Surrogate-model predictions

| compound | theory | remark | work of separation [J/m²] |
|---|---|---|---|
| SrGd₂O₄(001) covered by Nb₃Se₄(101̄0) | ML-r²SCAN+rVV10 | this method failed a lab check: work of separation | 1.58 |
| ZrRu(100) covered by tungsten disilicide (001) | ML-r²SCAN+rVV10 | - | 5.45 |
| cobalt monoboride (110) covered by Ta₅B₆(010) | ML-r²SCAN+rVV10 | - | 4.93 |
| ε-GaSe(0001) covered by hexagonal zinc sulfide (0001)B | ML-r²SCAN+rVV10 | - | 0.23 |